These notes report only estimates from a machine-learned model of what the named methods would give, not calculations or measurements. Some random noise has been added.

ML-estimated HSE06 binding energy (neutral defects, energy released on pairing) for Be on Si's site next to interstitial Ag in diamond cubic Si (Fd-3m): 2.0 eV.
ML-estimated r²SCAN+rVV10 relaxed work of separation (impurity left on the energetically preferred surface) for the Tl(0001)/Fe2P-structured Pd₂Si(0001) junction incorporating 1.4e15 Al atoms per square centimetre (remark: this method has passed no lab check, and failed one on pairs that react): about 1.1 J/m^2.
If ML-estimated r2SCAN is used for an overlayer of Al₃Sc(111) on rhombohedral oxyfluoride-structured YOF(0001) with 6.9 atoms of H per square nanometre at the buried interface (remark: not checked against measurements), the resulting work of adhesion (energy per area to part the interface into relaxed surfaces, leaving the impurity where the energy is lower) is about 0.1 J/m^2.
The best-site segregation energy (interface minus semiconductor interior) that ML-estimated r2SCAN assigns to an interface between ZrSi₂ (C49) and Ge(110) containing substitutional N (remark: an idealized interface) is -2.9 eV.
We consider W(110) in contact with fluorite-structured CaF₂(111) across an interface containing S at a coverage of 0.82 ML (remark: not checked against measurements), for which the ML-estimated r2SCAN relaxed film-substrate work of separation is 0.1 J/m^2.
Our ML-estimated r2SCAN estimate of the best-site segregation energy (interface minus semiconductor interior) for an interface between PdCu₃ and Si(111) containing Ge on the Si sublattice (remark: an idealized interface) is 0.6 eV.
This section concerns a vacancy whose nearest neighbours include one N and two Ge in Si, whose total complex binding energy (summed formation energies of the neutral constituents minus that of the neutral cluster) in ML-estimated HSE06 is 3.5 eV.
System: the Co(0001)/rock salt-structured BaO(001) junction incorporating 3.9 C atoms per square nanometre (remark: not checked against measurements); functional: ML-estimated r2SCAN; relaxed work of separation (cost per unit area of detaching the film, with the impurity on the more favourable face): 1.57 J/m^2.
According to ML-estimated HSE06, the binding energy Eb for neutral pair from neutral constituents (positive means attraction) for Nb on Si's site next to interstitial Pd in diamond cubic Si (Fd-3m) equals about 1.79 eV.
Density functional theory with ML-estimated HSE06 puts the total binding energy (energy released on assembling the neutral cluster from isolated neutral defects) for a dopant-vacancy complex of composition AlSbV in Si at about 3.12 eV.
Here the relaxed separation energy per unit area for rhombohedral perovskite-structured LaAlO₃(101̄0) coated with Ru(0001), with 0.17 ML of Mn at the boundary (remark: not checked against measurements) is given by ML-estimated r2SCAN as 1.46 J/m^2.
Checked the ML-estimated HSE06 binding energy for neutral defects (positive = bound) for interstitial Au neighboring interstitial Au (Au(i)–Au(i)) in rutile titanium dioxide and got -0.11 eV.
Turning to the interface between Ir(111) and ZrO₂(1̄11) (baddeleyite type) containing 4.5 atoms of S per square nanometre (remark: this method failed a lab check: a work of adhesion's change between two substrates), the ML-estimated r²SCAN+rVV10 relaxed interfacial work of separation amounts to 0.47 J/m^2.
Method: ML-estimated r2SCAN; property: interfacial segregation energy; structure: the ScNiSi/Si(111) interface with the Se-on-Si substitution (remark: an idealized interface); value: -2.5 eV.
The ML-estimated HSE06 data give the binding energy (positive if they attract) (between neutral defects) for the complex formed by Hf at a substitutional site and Na at a substitutional site in Si as 2.5 eV.
Next is Au(111) on rock salt-structured SrO(001) with 2.3 atoms/nm² of F between them (remark: this method failed a lab check: a work of adhesion's change between two substrates), where ML-estimated r²SCAN+rVV10 puts the impurity-modified work of separation at 0.83 J/m^2.
Entry for the Cr₃Ge (A15)/SiGe(100) interface with In occupying one Si site (remark: an idealized interface): ML-estimated r2SCAN interfacial dopant segregation energy = about -1.31 eV.
